Surrogate-model predictions

Formula	Method	Remark	W_sep [J m-2]
Ti2O(0001) [P-3m1] with a Cr3Si(110) [Pm-3n] overlayer	surrogate r2SCAN+rVV10	-	5.47
W(110) [Im-3m] with a Mo3B2(100) [P4/mbm] overlayer	surrogate r2SCAN+rVV10	-	5.55
Gd2Ti2O7(110) [Fd-3m] with a MnSb(10-10) [P63/mmc] overlayer	surrogate r2SCAN+rVV10	this method failed a lab check: work of separation	0.56
interface between Tl(0001) and SrF2(111) (fluorite structure)	surrogate r2SCAN+rVV10	this method failed a lab check: a work of adhesion's change between two substrates	0.3